# Surrogate-model predictions for materials that may not exist (not simulated directly)

Ba2NpHfO6 (C2/m) / ML-r2SCAN+U+rVV10 / estimated band-gap energy 2.5 eV
La6AlZn4InGa2 (I-42m) / ML-DFT-r2SCAN / electrical resistivity at 300 K 146 micro-ohm cm